ML-r2SCAN+rVV10 predicts that Im-3m Cs(110) on C2/m MgMoO4(010) (remark: this method failed a lab check) has an ideal work of separation of 0.6 J/m2. ML-r2SCAN meta-GGA gives glassy Ge<sub>18</sub>Sb<sub>14</sub>Te<sub>68</sub> (remark: a learned potential made the glass) a dielectric constant κ (static) of 35. ML-r2SCAN+rVV10 with HSE06 band edges gives Cu<sub>2</sub>ZnSnS<sub>4</sub>(001) (I-4) with a HfO<sub>2</sub>(010) (Pbca) overlayer a valence band discontinuity ΔE<sub>v</sub> (positive if higher in HfO<sub>2</sub>) of -3.1 eV. ML-r2SCAN+rVV10 predicts that the (011) LaGdH<sub>14</sub>C<sub>16</sub>O<sub>18</sub> surface (space group P-1, #2) (from the bulk band edges) has an ionization energy of 6.7 eV. ML-r2SCAN+rVV10 predicts that bilayer TiVSe<sub>4</sub> (remark: this method failed a lab check) has a W<sub>sep</sub> of 0.35 J/m2. ML-r2SCAN+rVV10 with HSE06 band edges predicts that P63/mmc Cd(0001) on Pmc21 ScAlN2(010) [wurtzite (10-10)] (remark: this method failed a lab check) has an E<sub>c</sub> − E<sub>F</sub> at the interface of 2.1 eV. ML-r2SCAN meta-GGA predicts that Be3N2 (space group R-3c) has a m<sub>e</sub>* of 0.4 m₀. ML-r2SCAN, quasi-harmonic to first order predicts that Ru<sub>3</sub>Zr<sub>2</sub>Sc (space group Pmmm, #47) has an α<sub>V</sub>/3 at room temperature (r2SCAN) of 7 10⁻⁶/K.